# Output of a DFT surrogate (not simulated directly)

When the (3-2-12) surface of NaVO3 (space group R-3) (from the bulk band edges) is calculated with ML-HSE06, the ionization potential (IP) is 7.97 eV.